ML-r2SCAN gives the (100) face of Ni2Fe2O5 in C2/m an adsorption energy of H by r2SCAN of -0.54 eV.
ML-RPBE gives the (100) surface of Sr3Si2P4 in C2/c an adsorption energy of N by RPBE of 0.61 eV.
ML-RPBE predicts that the (001) face of Ge2PdPt in P1 has an adsorption energy of H by RPBE of -0.02 eV.
ML-RPBE gives the (10-10) surface of Ti3InGe2 in P6/mmm an adsorption energy of O by RPBE of -1.75 eV.
ML-RPBE predicts that the (102) face of SrCoSi in P4/nmm has an adsorption energy of N by RPBE of -0.84 eV.
ML-r2SCAN predicts that the (001) face of MgHf2Zn3 in P4/mmm has an adsorption energy of F by r2SCAN of -2.35 eV.
ML-RPBE predicts that the (001) face of BaIrO3 in Pnma has an adsorption energy of Cl by RPBE of -0.71 eV.
ML-r2SCAN predicts that the (041) face of CdFe2SiC in Cmcm has an adsorption energy of Cl by r2SCAN of -1.43 eV.
ML-r2SCAN gives the (110) surface of Y2NiZn in Fm-3m an adsorption energy of H by r2SCAN of -0.91 eV.
ML-r2SCAN predicts that the (100) face of La2NiCuAl6 in I41md has an adsorption energy of O by r2SCAN of -2.61 eV.
ML-RPBE gives the (010) face of Mo3N in Cmcm an adsorption energy of H by RPBE of -0.66 eV.
an ML model of the study of adsorption in HSE06 (starting from r2SCAN's structures) predicts that the (100) face of Ca6GeO8 in Fm-3m has an adsorption energy of NH3 by HSE06 of -0.99 eV.